Neural-network predictions for possibly hypothetical materials (not simulated directly).

Task: estimate the ML-r2SCAN meta-GGA result for SrIrGa5 in P4/mmm.
Answer: ratio of absorption cross-section to particle volume for a small sphere suspended in water at wavelengths of 400 to 700 nm 16.1 μm²/μm³

Task: estimate the ML-r2SCAN meta-GGA result for InIr₄La₂Sn₃ in No. 115.
Answer: ratio of absorption cross-section to particle volume for a small sphere suspended in water at wavelengths of 400 to 700 nm 17.4 μm²/μm³

Task: estimate the ML-r2SCAN meta-GGA result for Fe₉H₅Y in No. 3.
Answer: ratio of absorption cross-section to particle volume for a small sphere suspended in water at wavelengths of 400 to 700 nm 16.7 μm²/μm³

Q: What does ML-r2SCAN meta-GGA give for Pd9CuSn2 in P4/mmm?
A: The ratio of absorption cross-section to particle volume for a small sphere suspended in water at wavelengths of 400 to 700 nm is 16.4 μm²/μm³.

Task: estimate the ML-r2SCAN meta-GGA result for B₂₄Si₂Sm₃Sn₂Th₃ in No. 65.
Answer: ratio of absorption cross-section to particle volume for a small sphere suspended in water at wavelengths of 400 to 700 nm 16.3 μm²/μm³

Task: estimate the ML-r2SCAN meta-GGA result for AgAl₂Sc₅ in No. 55.
Answer: ratio of absorption cross-section to particle volume for a small sphere suspended in water at wavelengths of 400 to 700 nm 22.4 μm²/μm³

Q: What does ML-r2SCAN meta-GGA give for HfMgNiRh in No. 47?
A: The ratio of absorption cross-section to particle volume for a small sphere suspended in water at wavelengths of 400 to 700 nm is 17.1 μm²/μm³.

Task: estimate the ML-r2SCAN meta-GGA result for Pd2RhSe4 in P-1.
Answer: ratio of absorption cross-section to particle volume for a small sphere suspended in water at wavelengths of 400 to 700 nm 16.8 μm²/μm³

Task: estimate the ML-r2SCAN meta-GGA result for AgPt₄SiZn₂ in No. 166.
Answer: ratio of absorption cross-section to particle volume for a small sphere suspended in water at wavelengths of 400 to 700 nm 23.4 μm²/μm³

Task: estimate the ML-r2SCAN meta-GGA result for Al₈Pt₂Ta in No. 71.
Answer: ratio of absorption cross-section to particle volume for a small sphere suspended in water at wavelengths of 400 to 700 nm 10.1 μm²/μm³

Task: estimate the ML-r2SCAN meta-GGA result for Ni2IrSn4 in R-3m.
Answer: ratio of absorption cross-section to particle volume for a small sphere suspended in water at wavelengths of 400 to 700 nm 13.0 μm²/μm³

Task: estimate the ML-r2SCAN meta-GGA result for MnNi₄U in No. 216.
Answer: ratio of absorption cross-section to particle volume for a small sphere suspended in water at wavelengths of 400 to 700 nm 11.8 μm²/μm³

Task: estimate the ML-r2SCAN meta-GGA result for PrRu₂Sn₂ in No. 139.
Answer: ratio of absorption cross-section to particle volume for a small sphere suspended in water at wavelengths of 400 to 700 nm 17.3 μm²/μm³

Task: estimate the ML-r2SCAN meta-GGA result for Ge₂PdTi₂ in No. 127.
Answer: ratio of absorption cross-section to particle volume for a small sphere suspended in water at wavelengths of 400 to 700 nm 13.5 μm²/μm³

Q: What does ML-r2SCAN meta-GGA give for TaMo3 in Cmcm?
A: The ratio of absorption cross-section to particle volume for a small sphere suspended in water at wavelengths of 400 to 700 nm is 10.2 μm²/μm³.

Task: estimate the ML-r2SCAN meta-GGA result for Sc4NiAu2Zn in R-3m.
Answer: ratio of absorption cross-section to particle volume for a small sphere suspended in water at wavelengths of 400 to 700 nm 21.6 μm²/μm³

Task: estimate the ML-r2SCAN meta-GGA result for Be₁₆Bi₇PSc₈ in No. 123.
Answer: ratio of absorption cross-section to particle volume for a small sphere suspended in water at wavelengths of 400 to 700 nm 12.2 μm²/μm³

Task: estimate the ML-r2SCAN meta-GGA result for CuGaLa₆ in No. 139.
Answer: ratio of absorption cross-section to particle volume for a small sphere suspended in water at wavelengths of 400 to 700 nm 15.6 μm²/μm³

Q: What does ML-r2SCAN+rVV10 give for AgAl₄Te₅ in No. 139?
A: The ratio of absorption cross-section to particle volume for a small sphere suspended in water at wavelengths of 400 to 700 nm is 7.83 μm²/μm³.

Q: What does ML-r2SCAN meta-GGA give for IrPtZr₂ in No. 38?
A: The ratio of absorption cross-section to particle volume for a small sphere suspended in water at wavelengths of 400 to 700 nm is 12.3 μm²/μm³.

Task: estimate the ML-r2SCAN meta-GGA result for Ca₂Pt₄SbSn₃ in No. 115.
Answer: ratio of absorption cross-section to particle volume for a small sphere suspended in water at wavelengths of 400 to 700 nm 28.6 μm²/μm³

Task: estimate the ML-r2SCAN meta-GGA result for SrLa3YZn3 in P-3m1.
Answer: ratio of absorption cross-section to particle volume for a small sphere suspended in water at wavelengths of 400 to 700 nm 21.5 μm²/μm³

Task: estimate the ML-r2SCAN meta-GGA result for CdSnYb in No. 189.
Answer: ratio of absorption cross-section to particle volume for a small sphere suspended in water at wavelengths of 400 to 700 nm 9.9 μm²/μm³

Q: What does ML-r2SCAN+U+rVV10 give for K2LiNiCl6 in P-3m1?
A: The ratio of absorption cross-section to particle volume for a small sphere suspended in water at wavelengths of 400 to 700 nm is 4.65 μm²/μm³.